formula, symmetry, system, theory, remark, result
monoclinic Ni3(PO4)2, P2_1/c, -, ML-HSE06, -, formation energy -2.0 eV/atom
amorphous Zr88H12 at 2.372 g/cm³, -, -, ML-r²SCAN+rVV10, a learned potential made the glass, formation energy 0.1 eV/atom
orthorhombic Ca2Bi3, Pnna, -, ML-r²SCAN+rVV10, -, plasma frequency 3.2 eV
monoclinic SrMgTePb2Se3, C2/c, -, ML-r²SCAN+rVV10, -, electron effective mass 0.3 m_e
orthorhombic HgZn2Se3, Imm2, -, ML-r²SCAN+rVV10, -, bulk modulus 63 GPa
monoclinic Au2NiCd3O8, Cm, -, ML-r²SCAN+U, -, shear modulus 31 GPa
tetragonal Zn3In4Ag2S10, I-42d, -, ML-r2SCAN, -, electronic permittivity by r2SCAN 6.1
CuZn(110) coating on CaTiO3(001), -, -, ML-r²SCAN+rVV10, this method failed a lab check, work of separation 0.9 J/m²
monoclinic Ca4AsCl5, C2/m, -, ML-HSE06, -, predicted band gap 2.7 eV
orthorhombic CsK2CaBr5, Immm, interstitial Ca, ML-r²SCAN+rVV10 with HSE06 band edges, further charges may be stable, transition level above valence band (0/-1) 5.3 eV
triclinic CrSnTaO6, P1, -, ML-r²SCAN+U, -, electron effective mass 1.3 m_e
a-Se79Si21, -, -, ML-r²SCAN+D3, a learned potential made the glass, predicted gap without tail states 2.0 eV
KNb0.5Sb0.5O3/Y0.5Bi0.5ScO3 on PbSnO3(001), -, -, an ML model of a dielectric-dependent hybrid + spin-orbit coupling, this method failed a lab check, hole barrier from the first layer into the second -0.9 eV
amorphous Lu64N25Co11 oxide, -, -, ML-r²SCAN+rVV10, a learned potential made the glass, formation energy -3.1 eV/atom
Na6P4O10·4H2O, P-1, -, ML-r2SCAN, -, electronic permittivity 2.4
cubic Ga3TlP4, P-43m, Pb atom occupying a Tl lattice site, ML-HSE06, further charges may be stable, transition level above valence band (0/-1) 1.3 eV